Machine-learning estimates, not calculations

compound & symmetry & case & functional & remark & result \\
\hline
zinc-blende ZnSe & F-43m, no. 216 & Fe hopping between interstitial positions, q = +2 & surrogate DFT (r2SCAN) & - & migration barrier 0.56 eV \\
β-Ga$_2$O$_3$ & - & pair made of a C atom occupying an O lattice site and a Fe atom occupying a Ga lattice site (CO–FeGa) & estimated hybrid DFT (HSE06) & - & E$_b$ for neutral pair from neutral constituents (isolated defects minus complex) 0.02 eV \\
alpha-quartz GeO$_2$ & P3$_1$21, no. 152 & pair made of a Mn atom occupying a Ge lattice site and a Ni interstitial (Mn$_{\mathrm{Ge}}$–Ni$_{\mathrm{i}}$) & ML-hybrid DFT (HSE06) & - & E$_b$ for Mn$_{\mathrm{Ge}}$ (q = 0) + Ni$_{\mathrm{i}}$ (q = +1) → (Mn$_{\mathrm{Ge}}$-Ni$_{\mathrm{i}}$) (q = +1) (isolated defects minus complex) 1.1 eV \\
HfSiO$_4$ & I4$_1$/amd, no. 141 & pair made of a C atom occupying an O lattice site and a Co interstitial (C$_{\mathrm{O}}$–Co$_{\mathrm{i}}$) & ML-predicted hybrid DFT (HSE06) & - & E$_b$ for neutral pair from neutral constituents (isolated defects minus complex) 4.62 eV \\
rhombohedral perovskite LaAlO$_3$ & - & pair made of an Ag atom occupying a La lattice site and a Be atom occupying an Al lattice site (AgLa–BeAl) & estimated hybrid DFT (HSE06) & shallow levels aren't counted & transition level ε(+/2+) measured from the VBM 0.14 eV \\
wurtzite AlN & - & pair made of a Ge atom occupying an Al lattice site and a Cl interstitial (Ge$_{\mathrm{Al}}$–Cl$_{\mathrm{i}}$) & ML-estimated hybrid DFT (HSE06) & shallow levels aren't counted & transition level ε(+/2+) measured from the VBM 2.46 eV \\
monoclinic HfO$_2$ & P2$_1$/c, no. 14 & pair made of a Cr interstitial and a native O interstitial (Cr$_{\mathrm{i}}$–O$_{\mathrm{i}}$) & estimated hybrid DFT (HSE06) & - & E$_b$ for Cr$_{\mathrm{i}}$ (q = +4) + O$_{\mathrm{i}}$ (q = 0) → (Cr$_{\mathrm{i}}$-O$_{\mathrm{i}}$) (q = +4) (isolated defects minus complex) 0.42 eV \\
YF3 & Pnma & Hf migration by the interstitial mechanism, orthorhombic, charge +2 & ML-predicted DFT (r2SCAN) & - & migration barrier 1.78 eV \\
zinc-blende GaAs & - & pair made of a Te atom occupying an As lattice site and a Cl interstitial (Te$_{\mathrm{As}}$–Cl$_{\mathrm{i}}$) & ML-hybrid DFT (HSE06) & - & E$_b$ for neutral pair from neutral constituents (isolated defects minus complex) 1.14 eV \\
rhombohedral LiTaO$_3$ & R3c, no. 161 & Pt hopping between interstitial positions, q = 0 & estimated DFT (r2SCAN) & - & migration barrier 1.3 eV \\
zinc-blende InP & - & pair made of a Ga atom occupying a P lattice site and a Ge atom occupying an In lattice site (GaP–GeIn) & ML-estimated hybrid DFT (HSE06) & - & E$_b$ for Ga$_{\mathrm{P}}$ (q = -2) + Ge$_{\mathrm{In}}$ (q = +1) → (Ga$_{\mathrm{P}}$-Ge$_{\mathrm{In}}$) (q = -1) (isolated defects minus complex) 1.08 eV \\
3C-SiC & - & pair made of a Ge atom occupying a Si lattice site and a native Si interstitial (Ge$_{\mathrm{Si}}$–Si$_{\mathrm{i}}$) & ML-predicted hybrid DFT (HSE06) & - & E$_b$ for Ge$_{\mathrm{Si}}$ (q = 0) + Si$_{\mathrm{i}}$ (q = 0) → (Ge$_{\mathrm{Si}}$-Si$_{\mathrm{i}}$) (q = 0) (isolated defects minus complex) -0.16 eV \\